Machine-learning estimates, not calculations

surrogate HSE06 gives the B_Si-W_Hf complex in hafnon, HfSiO4 (remark: shallow levels aren't counted) a -2/-3 transition level relative to the CBM (downward) of 0.65 eV.
estimated HSE06 predicts that Al replacing a Ge atom paired with a C_i interstitial in Ge-I (remark: shallow levels aren't counted) has a E_C − ε(0/-1) of 0.3 eV.
surrogate HSE06 gives a complex of interstitial F and an extra, interstitial N atom in wurtzite GaN (remark: shallow levels aren't counted) a E_C − ε(-1/-2) of 0.17 eV.
ML-predicted HSE06 predicts that the first-neighbour pair formed by the Te_N substitutional defect and the Cr_i defect in beta-Si3N4 (space group P63/m) (remark: shallow levels aren't counted) has a charge transition level (+2/+1) below the conduction band minimum of 3.21 eV.
ML-estimated HSE06 gives the nearest-neighbour configuration of Zn on the In sublattice and the Na_In substitutional defect in CuAu-I ordered InGaAs2 (space group P-4m2) (an ordered alloy) (remark: shallow levels aren't counted) a CBM-referenced depth of ε(-2/-3) of 0.05 eV.
ML-HSE06 predicts that a vacancy left by a missing Hf atom in the first coordination shell of Be at a site normally held by Zr in HfZrO4 (space group Pc) (an ordered alloy) (remark: shallow levels aren't counted) has a transition level below conduction band (-1/-2) of 3.92 eV.
ML-estimated HSE06 predicts that the Al_Sc-Fe_i pair in cubic Sc2O3 (remark: shallow levels aren't counted) has a ε(+1/0) measured down from the conduction band edge of 1.58 eV.
ML-estimated HSE06 predicts that an extra O atom between lattice sites as a nearest neighbour of an extra Co atom between lattice sites in bixbyite In2O3 (remark: shallow levels aren't counted) has a +3/+2 transition level relative to the CBM (downward) of 1.94 eV.